Surrogate-model predictions

| Compound | Functional | Remark | W_sep [J m-2] |
|---|---|---|---|
| PrHg(110) (Pm-3m)/CuAlS₂(101) (I-42d) | ML-r2SCAN+rVV10 | this method failed a lab check: work of separation | 1.57 |
| Ni₃Se₂(10-11) (R32)/IrP₃(100) (Im-3) | ML-r2SCAN+rVV10 | this method failed a lab check: work of separation | 1.52 |
| Y₂SiO₅(001)/Ce(001) interface | ML-r2SCAN+rVV10 | this method failed a lab check: a work of adhesion's change between two substrates | 1.47 |
| TbMg(100) (Pm-3m)/Ca₃Ti₂O₇(100) (Cmc2₁) | ML-r2SCAN+rVV10 | this method failed a lab check: work of separation | 2.15 |
| HoRh(100) (Pm-3m)/MoB₂(10-14) (R-3m) | ML-r2SCAN+rVV10 | - | 3.83 |
| RuO₂(101) (P4₂/mnm)/Hf₂Ge(112) (I4/mcm) | ML-r2SCAN+rVV10 | - | 5.07 |
| O-terminated PdCoO₂(0001)/Cu₃Au(111) interface | ML-r2SCAN+rVV10 | this method has passed no lab check, and failed one on pairs that react | 2.51 |
| Pm-3n V3Sn(100) on R-3 BaSnF6(01-12) | ML-r2SCAN+rVV10 | this method failed a lab check: work of separation | 1.85 |
| Cu₂SnTe₃(010) (Imm2)/Co₂B(211) (I4/mcm) | ML-r2SCAN+rVV10 | - | 1.81 |
| Mo₅Si₃(101) (I4/mcm)/WS₂(0001) (P6₃/mmc) | ML-r2SCAN+rVV10 | this method failed a lab check: work of separation | 0.99 |
| LaCuOS(001) (P4/nmm)/CaSnO₃(0001) (R-3) | ML-r2SCAN+rVV10 | - | 1.14 |
| Immm Ti3B4(001) on I-42d AgGaSe2(101) | ML-r2SCAN+rVV10 | this method failed a lab check: work of separation | 2.17 |
| MoP(10-10) (P-6m2)/Al(110) (Fm-3m) | ML-r2SCAN+rVV10 | - | 2.06 |
| Ag₃AsSe₃(11-20) (R3c)/GeO₂(100) (P4₂/mnm) | ML-r2SCAN+rVV10 | - | 0.28 |
| TiSi₂(001) (Fddd)/Cu(100) (Fm-3m) | ML-r2SCAN+rVV10 | - | 3.12 |
| Mo(110) on Si-ended La2SiO5(010) (X1 oxyorthosilicate structure) | ML-r2SCAN+rVV10 | this method failed a lab check: a work of adhesion's change between two substrates | 1.35 |